Estimated by a model fitted to DFT

ML-HSE06 predicts that the vanadium interstitial complexed with a Ba atom occupying a Hf lattice site in baddeleyite-type hafnium(IV) oxide has a binding energy (positive if they attract) (Fermi level at the conduction band's bottom) of -0.13 eV.